| Crystal | Space group | Case | Functional | Energy to exchange two nearby atoms [eV] |
|---|---|---|---|---|
| DyMnSi | Cmcm, no. 63 | (Dy_Mn + Mn_Dy) defect complex, charge: 0 | ML-r²SCAN | 2.24 |